tetragonal Cs$_2$La$_2$AtAuCl$_5$ (space group P4/mmm) by ML-r2SCAN+rVV10 => predicted band gap 0.0 eV